At the ML-r2SCAN level, Al in dilute solid solution in Ir (Fm-3m) shows a solution energy relative to the elemental solute of -1.69 eV.

At the ML-r2SCAN level, Sr in dilute solid solution in In (Fm-3m) shows a solution energy relative to the elemental solute of -1.37 eV.

At the ML-r2SCAN level, a dilute Te solute in Nb (Im-3m) shows a solution energy relative to the elemental solute of -0.65 eV.

According to ML-r2SCAN, a dilute Au solute in Pd (Fm-3m) has a solution energy relative to the elemental solute of -0.13 eV.

According to ML-r2SCAN, Ti in dilute solid solution in Y (P6_3/mmc) has a solution energy relative to the elemental solute of 0.76 eV.

At the ML-r2SCAN level, Si in dilute solid solution in Rh (Fm-3m) shows a solution energy relative to the elemental solute of -1.57 eV.

According to ML-r2SCAN, Si in dilute solid solution in Sc (Pm-3n) has a solution energy relative to the elemental solute of -1.57 eV.

At the ML-r2SCAN+rVV10 level, Ru in dilute solid solution in Sb (R-3m) shows a solution energy relative to the elemental solute of 1.32 eV.

According to ML-r2SCAN, Ti in dilute solid solution in La (Fm-3m) has a solution energy relative to the elemental solute of 0.93 eV.

At the ML-r2SCAN+rVV10 level, Ge in dilute solid solution in Bi (Cmce) shows a solution energy relative to the elemental solute of 0.50 eV.

At the ML-r2SCAN level, Mg in dilute solid solution in Zr (P6_3/mmc) shows a solution energy relative to the elemental solute of 0.23 eV.

At the ML-r2SCAN+rVV10 level, Sc in dilute solid solution in Ga (R-3m) shows a solution energy relative to the elemental solute of -0.97 eV.

According to ML-r2SCAN, Ag in dilute solid solution in bcc Ta has a solution energy relative to the elemental solute of 1.00 eV.

According to ML-r2SCAN, Rh in dilute solid solution in bcc Mo has a solution energy relative to the elemental solute of 0.60 eV.

At the ML-r2SCAN level, a dilute N solute in Mn (I-43m) shows a solution energy relative to the elemental solute of -0.43 eV.

At the ML-r2SCAN level, Sr in dilute solid solution in face-centered cubic Au shows a solution energy relative to the elemental solute of -1.39 eV.

At the ML-r2SCAN+rVV10 level, Si in dilute solid solution in P (Cmce) shows a solution energy relative to the elemental solute of 0.72 eV.

According to ML-r2SCAN, Ti in dilute solid solution in Sr (Im-3m) has a solution energy relative to the elemental solute of 1.37 eV.